Predictions of a model fitted to DFT for materials that may not exist (not first-principles results).

formula & space group & system & theory & result \\
\hline
KLaS$_4$Ti & P2$_1$/m, no. 11 & - & ML-r2SCAN+rVV10 & frequency of the highest longitudinal optical (LO) mode at the Γ point 503 1/cm \\
FeTe$_4$Y$_2$ & R-3m, no. 166 & - & ML-r2SCAN+rVV10 & energy by which FM order is favored over the best competing order -39 meV per magnetic atom \\
Li$_4$N$_7$PSc$_{28}$Se$_{24}$ & P4/mmm, no. 123 & - & ML-r2SCAN meta-GGA & transverse speed of sound 3.58 km s⁻¹ \\
Ca2Fe6AgIr3 & Cmmm & - & ML-r2SCAN meta-GGA & Young's modulus 137 GPa \\
FeLi$_2$O$_4$ & P-4m2, no. 115 & - & ML-r2SCAN+rVV10 shifted to the HSE06 gap & refractive index at 589 nm 2.30 \\
Hf$_4$MnSb$_3$Ti$_2$ & P3m1, no. 156 & - & ML-r2SCAN meta-GGA & root mean square (RMS) electron velocity on the Fermi surface 2.64 ×10⁵ m/s \\
Fr$_3$I$_9$Y$_2$ & R-3c, no. 167 & (01-12)-oriented surface & ML-r2SCAN+rVV10 & predicted band gap at the surface 3.21 eV \\
K2TaNbAg4O8 & Pmm2 & - & ML-r2SCAN with spin–orbit coupling & spin splitting ΔE$_{VB}$ 0.20 meV \\